crystal	method	remark	formation energy per atom (E<sub>form</sub>) [eV atom⁻¹]
amorphous Cr87Nb13 oxide	ML-r2SCAN+rVV10	a learned potential made the glass	-2.14
a-As<sub>11</sub>S<sub>15</sub>Se<sub>74</sub>	ML-r2SCAN+rVV10	a learned potential made the glass	0.07
a-Al<sub>2</sub>O<sub>3</sub>-TiO<sub>2</sub>-CaO (23.4 mol% TiO<sub>2</sub> and 20.3 mol% CaO, balance Al<sub>2</sub>O<sub>3</sub>)	ML-r2SCAN+rVV10	a learned potential made the glass	-3.27
a-Ga<sub>14</sub>Sb<sub>26</sub>Se<sub>60</sub>	ML-r2SCAN+rVV10	a learned potential made the glass	-0.33
a-Se<sub>10</sub>Si<sub>6</sub>Te<sub>66</sub>Y<sub>18</sub>	ML-r2SCAN+rVV10	a learned potential made the glass	-0.41
a-SnO<sub>2</sub>-ZrO<sub>2</sub>-In<sub>2</sub>O<sub>3</sub> (38.3 mol% ZrO<sub>2</sub> and 19.8 mol% In<sub>2</sub>O<sub>3</sub>, balance SnO<sub>2</sub>)	ML-r2SCAN+rVV10	a learned potential made the glass	-2.39
a-Y<sub>2</sub>O<sub>3</sub>-TiO<sub>2</sub> (44.9 mol% Y<sub>2</sub>O<sub>3</sub>, balance TiO<sub>2</sub>)	ML-r2SCAN+rVV10	a learned potential made the glass	-3.69
B<sub>15</sub>Fe<sub>52</sub>Ni<sub>33</sub> amorphous alloy	ML-r2SCAN	a learned potential made the glass	0.01
a-La<sub>2</sub>O<sub>3</sub>-ZrO<sub>2</sub>-HfO<sub>2</sub> (42.9 mol% ZrO<sub>2</sub> and 14.3 mol% HfO<sub>2</sub>, balance La<sub>2</sub>O<sub>3</sub>)	ML-r2SCAN+rVV10	a learned potential made the glass	-3.73
a-MgO-ZrO<sub>2</sub>-K<sub>2</sub>O-SiO<sub>2</sub> (27.5 mol% ZrO<sub>2</sub>, 18.7 mol% SiO<sub>2</sub> and 9.9 mol% K<sub>2</sub>O, balance MgO)	ML-r2SCAN+rVV10	a learned potential made the glass	-3.09
amorphous Al56Mo27Y17 oxynitride with 16% N	ML-r2SCAN+rVV10	a learned potential made the glass	-2.80
a-Ti<sub>0.92</sub>Ge<sub>0.08</sub>O<sub>2</sub>	ML-r2SCAN+rVV10	a learned potential made the glass	-3.16
amorphous La81Y12Ba7 oxide	ML-r2SCAN+rVV10	a learned potential made the glass	-3.62
amorphous Fe50Co18B26P6	ML-r2SCAN	a learned potential made the glass	-0.06
amorphous Si43P32B25 oxide	ML-r2SCAN+rVV10	a learned potential made the glass	-2.62
Bi<sub>25</sub>Mo<sub>10</sub>Nb<sub>26</sub>Ni<sub>39</sub> amorphous alloy	ML-r2SCAN	a learned potential made the glass	0.12